Surrogate-model predictions for known or invented materials.

compound; space group; system; theory; remark; result
CdIrO6Sr2; P2_1/c, #14; Sr on the Ir site (SrIr); ML-HSE06; further charges may be stable; transition level ε(+/0) measured from the VBM 0.65 eV
ZrCr2/Ge(100) stack; -; -; ML-r²SCAN; -; interface energy -0.11 J/m2
BaHf0.5Ge0.5O3/SrZrO3 heterostructure, strained to SrHf0.25Ti0.75O3 (001); -; -; an ML model of a dielectric-dependent hybrid with spin–orbit coupling; this method failed a lab check; VBO (BaHf0.5Ge0.5O3 − SrZrO3) 0.12 eV
Co2LaPdSb3Zr4; I-4m2, #119; -; ML-r²SCAN; -; predicted energy gap 0.00 eV
non-crystalline Nb0.74Ti0.2Zn0.06O2.31; -; -; ML-r²SCAN+rVV10; a learned potential made the glass; mass density 4.28 g/cc
AlCuS4Zn2; I-42m, #121; Ga on the Cu site (GaCu), under the most favorable growth conditions for the defect; ML-r²SCAN with HSE06 band edges; further charges may be stable; defect formation enthalpy with the Fermi energy at midgap 1.61 eV
digallium pentatelluride (Ga2Te5); Cmc2_1, #36; gallium–tellurium anti-site defect pair, charge: 0; ML-r²SCAN+rVV10; -; ΔE for site exchange of a nearby atom pair 1.96 eV
Cu(111)–corundum-structured Ga2O3(01−12) interface; -; -; ML-r²SCAN+rVV10 with HSE06 band edges; -; φBn 1.43 eV
PdZn/Ge(110) stack; -; -; ML-r²SCAN; -; interface energy 0.81 J/m2
Co(0001)–RuB2(210) interface; -; -; ML-r²SCAN+rVV10; this method failed a lab check; work of interfacial separation per unit area 3.81 J/m2
amorphous Mo54N36Ti10; -; -; ML-r²SCAN; a learned potential made the glass; energy of formation -0.36 eV per atom
TiNiGa on ZnO(000-1); -; -; ML-r²SCAN; -; interface energy -1.83 J/m2